Surrogate-model predictions

Formula & Functional & Remark & Work of separation [J/m²] \\
\hline
iridium(111)/YCo$_{5}$(0001) & ML-r2SCAN+rVV10 & - & 4.9 \\
Pm-3m TmTl(110) on I4/mcm Ba3SiO5(110) & ML-r2SCAN+rVV10 & this method failed a lab check: work of separation & 1.6 \\